# Output of a DFT surrogate (not calculations)

Y2MnGaFe4Os2 (space group I4/mmm) by ML-r2SCAN → interband ε2 (3 eV) 16
Pt3Cu3In2 (space group Pmmm) by ML-r2SCAN → interband ε2 (3 eV) 11
VAl$_3$Hf$_{12}$B$_{16}$ (space group Ibam) by ML-r2SCAN → interband ε2 (3 eV) 15
Ga$_2$CrHf$_4$S$_6$ (space group Immm) by ML-r2SCAN+rVV10 → interband ε2 (3 eV) 10
Y3AgPt8 (space group Fdd2) by ML-r2SCAN → interband ε2 (3 eV) 14
Al$_2$MgCu$_5$ (space group I4/mmm) by ML-r2SCAN → interband ε2 (3 eV) 13
CoSe2I (space group P-1) by ML-r2SCAN+rVV10 → interband ε2 (3 eV) 9
Ca5Pt2Bi (space group I4/mcm) by ML-r2SCAN → interband ε2 (3 eV) 9